Machine-learning estimates, not calculations

surrogate r2SCAN+rVV10 predicts that Fm-3m ScSb(100) on Pnma BeAl2O4(010) (remark: this method failed a lab check: work of separation) has a work of separation of 0.93 J m⁻². surrogate r2SCAN+rVV10 gives Ta<sub>2</sub>C(0001)/Cu<sub>3</sub>Al(001) a work of separation of 4.23 J m⁻². surrogate r2SCAN+rVV10 predicts that tetragonal PbTiO<sub>3</sub>(100)/FeP<sub>2</sub>(101) has a work of separation of 1.83 J m⁻². surrogate r2SCAN+rVV10 gives PtCoO<sub>2</sub>(0001)/Cu<sub>3</sub>TaSe<sub>4</sub>(110) (remark: this method failed a lab check: work of separation) a work of separation of 2.12 J m⁻².